formula & method & remark & work of separation [J m-2] \\
\hline
film of Ba (110) on V-ended VB2 (0001) (aluminium diboride structure) & ML-r2SCAN+rVV10 & this method failed a lab check & 2.00 \\
film of V (110) on In2O3 (01−12) (corundum structure) & ML-r2SCAN+rVV10 & this method failed a lab check & 3.98 \\